Machine-learning estimates, not calculations

Calculations on Hf on Zn's site next to a vacancy of O in wurtzite ZnO with ML-HSE06 (remark: shallow levels aren't counted) yield a +4/+2 level, VBM-referenced of 0.87 eV.

With ML-HSE06, we obtain for a complex of a substitutional molybdenum impurity at the indium site and an interstitial vanadium atom in c-indium oxide (remark: shallow levels aren't counted) a (5+/4+) transition level above the valence band of 1.23 eV.

With ML-predicted HSE06, we obtain for a vacant O site in the first coordination shell of one N atom in an interstitial position in polar orthorhombic HfO2 (remark: shallow levels aren't counted) a +4/+3 ionization level above the VBM of 1.32 eV.

Calculations on As substituting for O next to a vacancy on the Zr site in monoclinic ZrO2 with ML-predicted HSE06 (remark: shallow levels aren't counted) yield a ε(+1/-1) − E_V of 2.79 eV.